ML-HSE06 hybrid DFT predicts that Lu₂SiSe₅ in Pnnm has an estimated energy gap of 2.32 eV. ML-HSE06 hybrid DFT predicts that MgBe2ZnSi4N8 in P-1 has an estimated energy gap of 5.74 eV. ML-HSE06 hybrid DFT gives Ca₄Se₃O in P2/c an estimated energy gap of 3.33 eV. ML-HSE06 hybrid DFT predicts that O21H16P2 in P-1 has an estimated energy gap of 6.53 eV. ML-HSE06 hybrid DFT predicts that SrMg3SiN4 in I41/a has an estimated energy gap of 3.76 eV. ML-HSE06 hybrid DFT gives Nb₆ZnO₁₆ in Cm an estimated energy gap of 3.69 eV. ML-HSE06 hybrid DFT predicts that TlRbEr2S4 in P-6m2 (remark: 4f levels left out) has an estimated energy gap of 2.66 eV. ML-DD-r2SCANH predicts that AlYF₆ in P312 has an estimated energy gap of 11.26 eV. ML-HSE06 hybrid DFT gives PtLa₃N in Pnma an estimated energy gap of 0.00 eV. ML-HSE06 with spin-orbit coupling predicts that Mg₃CaGe₄As₈ in P-4 has an estimated energy gap of 1.36 eV. ML-HSE06 hybrid DFT gives Ti₃LaO₆ in P2₁/c an estimated energy gap of 1.84 eV. ML-HSE06 hybrid DFT predicts that CsKRbInSe3 in C2/m has an estimated energy gap of 2.85 eV. ML-HSE06 with spin-orbit coupling predicts that Ag₃Ga₂InCs₆As₆ in P1 has an estimated energy gap of 1.49 eV. ML-HSE06 hybrid DFT predicts that TiZrZn₂As₄ in P2/m has an estimated energy gap of 0.00 eV. ML-HSE06 hybrid DFT predicts that Rb₅K₂O₂I₃ in I4/mmm has an estimated energy gap of 2.04 eV. ML-HSE06 hybrid DFT gives Na₂CoPO₄F in P6₃/m an estimated energy gap of 4.86 eV.